1L WSi2N4 contacted by Au(111) by ML-r²SCAN+rVV10 → ideal work of separation (unrelaxed) 0.49 J/m^2
monolayer ZrNCl on Cu(110) by ML-r²SCAN+rVV10 → ideal work of separation (unrelaxed) 0.51 J/m^2
monolayer phosphorene on Ca2N by ML-r²SCAN+rVV10 → ideal work of separation (unrelaxed) 1.83 J/m^2
1L ZrS2 contacted by Mo(111) by ML-r²SCAN+rVV10 → ideal work of separation (unrelaxed) 2.56 J/m^2
1L WS2 contacted by Os(0001) by ML-r²SCAN+rVV10 → ideal work of separation (unrelaxed) 1.35 J/m^2
monolayer ZrNCl on Pt(100) by ML-r²SCAN+rVV10 → ideal work of separation (unrelaxed) 0.44 J/m^2
1L WSSe (S side down) contacted by PtTe2 by ML-r²SCAN+rVV10 → ideal work of separation (unrelaxed) 0.29 J/m^2
monolayer PdSe2 on TaN(100) by ML-r²SCAN+rVV10 → ideal work of separation (unrelaxed) 3.73 J/m^2
monolayer h-BN on Ti(11-20) by ML-r²SCAN+rVV10 → ideal work of separation (unrelaxed) 1.41 J/m^2
monolayer PbI2 on Co(0001) by ML-r²SCAN+rVV10 → ideal work of separation (unrelaxed) 0.59 J/m^2
monolayer GaS on TaN(110) by ML-r²SCAN+rVV10 → ideal work of separation (unrelaxed) 2.82 J/m^2
1L MoSSe (S side down) contacted by PdTe2 by ML-r²SCAN+rVV10 → ideal work of separation (unrelaxed) 0.29 J/m^2
1L MoTe2 contacted by Au(100) by ML-r²SCAN+rVV10 → ideal work of separation (unrelaxed) 0.86 J/m^2
1L MoSe2 contacted by Bi(01-12) by ML-r²SCAN+rVV10 → ideal work of separation (unrelaxed) 0.36 J/m^2
monolayer ZrS2 on Ta(100) by ML-r²SCAN+rVV10 → ideal work of separation (unrelaxed) 3.28 J/m^2
1L PdSe2 contacted by Os(10-10) by ML-r²SCAN+rVV10 → ideal work of separation (unrelaxed) 4.60 J/m^2
1L MoSSe (S side down) contacted by In(001) by ML-r²SCAN+rVV10 → ideal work of separation (unrelaxed) 0.45 J/m^2
1L TiS3 contacted by TaSe2 by ML-r²SCAN+rVV10 → ideal work of separation (unrelaxed) 0.29 J/m^2
1L GaTe contacted by Ta(100) by ML-r²SCAN+rVV10 → ideal work of separation (unrelaxed) 4.34 J/m^2
1L h-BN contacted by Cd(0001) by ML-r²SCAN+rVV10 → ideal work of separation (unrelaxed) 0.32 J/m^2
monolayer SnO on ZrC(100) by ML-r²SCAN+rVV10 → ideal work of separation (unrelaxed) 0.57 J/m^2
1L WSe2 contacted by ZrSiTe by ML-r²SCAN+rVV10 → ideal work of separation (unrelaxed) 0.28 J/m^2
monolayer BiOCl on Pt3Sn(111) by ML-r²SCAN+rVV10 → ideal work of separation (unrelaxed) 0.34 J/m^2
1L HfS2 contacted by NbN(100) by ML-r²SCAN+rVV10 → ideal work of separation (unrelaxed) 1.54 J/m^2
1L arsenene contacted by Ag(110) by ML-r²SCAN+rVV10 → ideal work of separation (unrelaxed) 0.84 J/m^2
1L HfSe2 contacted by VN(100) by ML-r²SCAN+rVV10 → ideal work of separation (unrelaxed) 0.64 J/m^2
monolayer Bi2Se3 on Sb(01-12) by ML-r²SCAN+rVV10 → ideal work of separation (unrelaxed) 0.34 J/m^2
1L α-In2Se3 (tetrahedral In down) contacted by Ru(10-11) by ML-r²SCAN+rVV10 → ideal work of separation (unrelaxed) 4.20 J/m^2
1L WSSe (Se side down) contacted by CoSi2(110) by ML-r²SCAN+rVV10 → ideal work of separation (unrelaxed) 0.45 J/m^2
monolayer h-BN on Mg(10-10) by ML-r²SCAN+rVV10 → ideal work of separation (unrelaxed) 0.20 J/m^2
1L SnSe2 contacted by AuAl2(111) by ML-r²SCAN+rVV10 → ideal work of separation (unrelaxed) 2.40 J/m^2
1L PbI2 contacted by Pd(100) by ML-r²SCAN+rVV10 → ideal work of separation (unrelaxed) 1.61 J/m^2